* Sc5Bi16Te8As2 (space group P21): ML-DFT-r2SCAN stiffness coefficient c13 23 GPa
* Ni3O15Sr6Tm4 (space group Immm, #71): ML-r2SCAN+U stiffness coefficient c13 71 GPa
* CaSi2Y10 (space group Fmmm, #69): ML-DFT-r2SCAN stiffness coefficient c13 27 GPa
* Ca2PSbZr2 (space group Pm, #6): ML-DFT-r2SCAN stiffness coefficient c13 35 GPa
* AlGe3N15Sc2Si6 (space group P3, #143): ML-DFT-r2SCAN stiffness coefficient c13 93 GPa
* AuSr2Ti3 (space group Cmmm, #65): ML-DFT-r2SCAN stiffness coefficient c13 29 GPa
* LaO7ScSi2 (space group C2, #5): ML-DFT-r2SCAN stiffness coefficient c13 110 GPa
* In3LaLu2 (space group P4/mmm, #123): ML-DFT-r2SCAN stiffness coefficient c13 52 GPa
* Co5Ti4Zn (space group P4/mmm, #123): ML-DFT-r2SCAN stiffness coefficient c13 102 GPa
* AuLa2Pt (space group Pmc21, #26): ML-DFT-r2SCAN stiffness coefficient c13 64 GPa
* RuSr2Zn2 (space group C2/m, #12): ML-DFT-r2SCAN stiffness coefficient c13 25 GPa
* Ag2La5Zn (space group I4/mcm, #140): ML-DFT-r2SCAN stiffness coefficient c13 33 GPa